Machine-learning estimates for materials that may not exist (not first-principles results):

Task: estimate the ML-DFT (r2SCAN) result for BaOsSi3 [I4mm].
Answer: elastic constant C33 160 GPa

Task: estimate the ML-DFT (r2SCAN) result for Mg4AlZnCu2Au8 [Cmmm].
Answer: predicted band gap including spin-orbit coupling 0.00 eV

Q: What does ML-DFT (r2SCAN) give for Sm16Ga7Ge8Te [P2_1/m]?
A: The elastic constant C11 is 129 GPa.

Task: estimate the ML-r²SCAN with HSE06 band edges result for N on F's site in GaAlF6 [R-3] (in the growth that favours it most) (remark: further charges may be stable).
Answer: energy of formation for net charge -1 with the electron chemical potential at the VBM 8.91 eV